Surrogate-model predictions

orthorhombic BaAu2P4(001) with a cubic Cu3TaS4(110) overlayer was studied in estimated r²SCAN+rVV10, where its work of separation equals 0.9 J/m².

Within estimated r²SCAN+rVV10, hexagonal Zn(0001) with a cubic PdGa(111) overlayer is found to have a work of separation of 2.4 J/m².

Within estimated r²SCAN+rVV10, P-3m1 Sb2Te(0001) on Fm-3m NdTe(100) is found to have a work of separation of 0.7 J/m².

cubic Ge(100) with an orthorhombic BaNb2O6(001) overlayer was studied in estimated r²SCAN+rVV10, where its work of separation equals 1 J/m².

Within estimated r²SCAN+rVV10, cubic Li2Te(111) with a rhombohedral Ti2O3(0001) overlayer (remark: this method failed a lab check: work of separation) is found to have a work of separation of 0.4 J/m².

cubic Si(111) with a cubic BN(111)B overlayer was studied in estimated r²SCAN+rVV10, where its work of separation equals 2.3 J/m².

Within estimated r²SCAN+rVV10, RuAl(110) in contact with TiSi(210) (FeB structure) (remark: this method has passed no lab check, and failed one on pairs that react) is found to have a work of separation of 4 J/m².

Within estimated r²SCAN+rVV10, R-3m NaLuS2(0001) on Pmn21 Cu2HgSiSe4(010) is found to have a work of separation of 0.4 J/m².

Within estimated r²SCAN+rVV10, Pm-3m BaNbO3(100) on Pm-3m SrTiO3(100) (remark: this method failed a lab check: work of separation) is found to have a work of separation of 3 J/m².

tetragonal LaSF(001) with a tetragonal CaO2(001) overlayer was studied in estimated r²SCAN+rVV10, where its work of separation equals 0.4 J/m².

cubic Ni(111) with a trigonal Ta2N(10-10) overlayer was studied in estimated r²SCAN+rVV10, where its work of separation equals 4.1 J/m².

Within estimated r²SCAN+rVV10, P21/c Pd7Se2(001) on Pm-3m NbRh3(100) is found to have a work of separation of 4.1 J/m².

Within estimated r²SCAN+rVV10, Au(001) in contact with NbC(110) (rock salt structure) (remark: this method has passed no lab check, and failed one on pairs that react) is found to have a work of separation of 2.9 J/m².

monoclinic Ni3Sn4(20-1) with a trigonal Co2AlSi2(0001) overlayer was studied in estimated r²SCAN+rVV10, where its work of separation equals 2.7 J/m².

orthorhombic ZrGe2(010) with a cubic ScNi2(100) overlayer was studied in estimated r²SCAN+rVV10, where its work of separation equals 3.4 J/m².

Within estimated r²SCAN+rVV10, Pm-3m FeCo(110) on Pm-3m AuZn(111) is found to have a work of separation of 3 J/m².

Pm-3m SrMg(100) on Fddd TiGe2(010) was studied in estimated r²SCAN+rVV10, where its work of separation equals 2.1 J/m².

Cmcm HfTe5(021) on P63/mmc Mo2GaC(0001) was studied in estimated r²SCAN+rVV10, where its work of separation equals 2.5 J/m².

Within estimated r²SCAN+rVV10, rhombohedral CaPtF6(01-12) with a hexagonal TiB2(0001) overlayer (remark: this method failed a lab check: work of separation) is found to have a work of separation of 6.4 J/m².

RuAl(110) in contact with ZrO2(001) (baddeleyite structure) was studied in estimated r²SCAN+rVV10 (remark: this method failed a lab check: a work of adhesion's change between two substrates), where its work of separation equals 1.8 J/m².

cubic BeTe(110) with a rhombohedral CuAlO2(01-12) overlayer was studied in estimated r²SCAN+rVV10, where its work of separation equals 0.5 J/m².

hexagonal VB2(10-12) with a cubic TaN(100) overlayer was studied in estimated r²SCAN+rVV10, where its work of separation equals 4.4 J/m².

Sr(111) in contact with S-terminated Ti2SC(0001) (211 MAX structure) was studied in estimated r²SCAN+rVV10 (remark: this method has passed no lab check, and failed one on pairs that react), where its work of separation equals 2.4 J/m².

Within estimated r²SCAN+rVV10, orthorhombic Cs2P3(001) with a cubic LuMg(111) overlayer (remark: this method failed a lab check: work of separation) is found to have a work of separation of 0.3 J/m².

Within estimated r²SCAN+rVV10, trigonal Ni2In3(0001) with a hexagonal Pd2Si(0001) overlayer is found to have a work of separation of 2.5 J/m².

Within estimated r²SCAN+rVV10, tetragonal CuAlTe2(110) with a trigonal Ta2N(11-2-1) overlayer (remark: this method failed a lab check: work of separation) is found to have a work of separation of 2 J/m².

orthorhombic TiGe2(111) with a tetragonal MnIr(101) overlayer was studied in estimated r²SCAN+rVV10, where its work of separation equals 3 J/m².

tetragonal Mo2N(101) with a cubic HfIr3(100) overlayer was studied in estimated r²SCAN+rVV10, where its work of separation equals 5.7 J/m².

Within estimated r²SCAN+rVV10, hexagonal AuSn(0001) with a cubic Ir2P(111) overlayer is found to have a work of separation of 2.3 J/m².

Within estimated r²SCAN+rVV10, P63/mmc YSF(0001) on P3121 BiPO4(0001) is found to have a work of separation of 1.2 J/m².

Within estimated r²SCAN+rVV10, P4/mmm MnGa(001) on Cmcm DyCl3(001) (remark: this method failed a lab check: work of separation) is found to have a work of separation of 0.8 J/m².

SiO2(101) [P41212] with an orthorhombic PdSi(101) overlayer was studied in estimated r²SCAN+rVV10 (remark: this method failed a lab check: work of separation), where its work of separation equals 2 J/m².